Q: What does ML-r2SCAN+rVV10 with HSE06 band edges give for fcc Pb(100) on monoclinic Ga2Se3(010) (remark: this method failed a lab check)?
A: The φ_Bn is 1.00 eV.

Task: estimate the ML-r2SCAN+rVV10 result for Rb5NaTh2U2Pd2S12 (space group P21/m).
Answer: plasma frequency 0.63 eV

Q: What does ML-r²SCAN give for Zn3Sn5Re4O6N10 (space group Cm)?
A: The r2SCAN electronic dielectric constant is 8.3.

Q: What does ML-r²SCAN give for Zr2Mn5Sn3 (space group I4/mmm)?
A: The shear modulus μ is 45.2 GPa.

Task: estimate the ML-r2SCAN+rVV10 result for the (001) Rb5SiP3 surface (space group Pnma) (from the bulk band edges).
Answer: ionisation energy 1.87 eV

Q: What does ML-r²SCAN give for the (111) Zr2Ru4SnMg surface (space group P4/mmm)?
A: The surface energy is 2.27 J m-2.

Q: What does ML-r2SCAN with HSE06 band edges give for a nitrogen dopant on an oxygen site in B2O3 (space group Cmc2_1) (Δμ at the growth limit of lowest defect ΔH_f) (remark: further charges may be stable)?
A: The defect formation energy at mid-gap is 0.32 eV.

Q: What does ML-r2SCAN+rVV10 give for Au(001) on a ZnF2(100) (rutile type) substrate (remark: this method failed a lab check)?
A: The reversible work per unit area to separate the interface into two free surfaces is 0.39 J m-2.

Task: estimate the ML-HSE result for the (01-12) Fe2(WO4)3 surface (space group R-3) (from the bulk band edges).
Answer: ionisation energy 9.95 eV

Q: What does ML-r2SCAN+rVV10 with HSE06 band edges give for SiC(110) (F-43m)/orthorhombic La2TiO5(001)?
A: The E_v(SiC) - E_v(La2TiO5) is 2.11 eV.

Task: estimate the ML-r²SCAN result for the Ge–Si exchange defect in GeSi (space group P-3m1) (charge: 0).
Answer: formation energy of a pair of neighbouring anti-site defects 0.01 eV

Task: estimate the ML-r²SCAN result for a BeCr/a-SiO2 stack (remark: a learned potential made the glass; this method failed a lab check).
Answer: eWF 3.94 eV

Q: What does ML-r2SCAN+rVV10 on a learned potential's paths give for zinc vacancy diffusion in DyScZnTe4 (space group I-4) (ion charge: 2, path: the easiest)?
A: The migration barrier is 0.92 eV.

Q: What does ML-r²SCAN give for Hg-doped Al at 550 K?
A: The free energy change per solute atom on segregation from the bulk to grain boundaries is -0.44 eV.

Task: estimate the ML-r2SCAN+U result for K2Co(PO4)F (space group P6_3/m).
Answer: hole effective mass 14.3 m_e

Task: estimate the ML-r2SCAN+rVV10 result for Co32H30N20Al18 glass (ρ = 1.896 g/cm³) (remark: a learned potential made the glass).
Answer: Young's modulus E 107 GPa